Estimates, from a fitted model

For each compound: ML-estimated formation enthalpy [eV/atom]; ML-estimated volume per atom [Å³ per atom]
NpP2 = -1.03 19.00
Np4SiO8 = -3.46 14.11
Pd2Th = -0.93 20.3
Zr3U6HFeO26 = -3.13 13.96
Si4U = -0.32 17.04
ordered UAs0.5Sb2.5 = -0.54 25.4
Y2.98Th0.02Fe5O12 = -2.59 11.86
AcO = -3.03 18.93